Neural-network predictions for possibly hypothetical materials

With ML-r²SCAN+rVV10, without spin-orbit coupling, over all directions, we obtain for monoclinic HfZrW<sub>4</sub>O<sub>16</sub> [P2/m, no. 10] an electron effective mass of 0.88 electron masses. With ML-r²SCAN+rVV10, we obtain for La6CoCl10 [P-1] an electron effective mass of 11.2 electron masses. With ML-r²SCAN+rVV10, we obtain for trigonal ZnSnS<sub>2</sub>Cl<sub>2</sub> [P-3m1, no. 164] an electron effective mass of 0.46 electron masses. With ML-DFT-r2SCAN, we obtain for monoclinic Ac<sub>3</sub>LaTaB<sub>3</sub>PtO<sub>15</sub> [P2<sub>1</sub>/m, no. 11] an electron effective mass of 3.2 electron masses. With ML-r²SCAN+rVV10, we obtain for Tl2NaPdCl5 [P4/mmm] an electron effective mass of 0.73 electron masses. Calculations on triclinic TaNbO<sub>4</sub>F<sub>2</sub> [P1, no. 1] with ML-DFT-r2SCAN yield an electron effective mass of 0.85 electron masses. With ML-r²SCAN+rVV10, we obtain for monoclinic LiCeBrCl<sub>4</sub> [C2/m, no. 12] an electron effective mass of 45 electron masses. With ML-DFT-r2SCAN, we obtain for triclinic SrThBi<sub>6</sub>As<sub>12</sub>O<sub>31</sub> [P-1, no. 2] an electron effective mass of 2.8 electron masses. With ML-r²SCAN+rVV10, without spin-orbit coupling, over all directions, we obtain for cubic Cd<sub>3</sub>ZnS<sub>4</sub> [P-43m, no. 215] an electron effective mass of 0.177 electron masses. With ML-r²SCAN+rVV10, we obtain for monoclinic LiSr<sub>4</sub>BiTe<sub>3</sub> [P2<sub>1</sub>/c, no. 14] an electron effective mass of 0.45 electron masses. Calculations on monoclinic Ca<sub>2</sub>YAgTe<sub>4</sub> [P2/m, no. 10] with ML-r²SCAN+rVV10 yield an electron effective mass of 0.41 electron masses. Calculations on trigonal CsRb<sub>3</sub>Ag<sub>4</sub>Te<sub>4</sub>Cl<sub>18</sub>F<sub>6</sub> [P312, no. 149] with ML-r²SCAN+rVV10 yield an electron effective mass of 1.29 electron masses.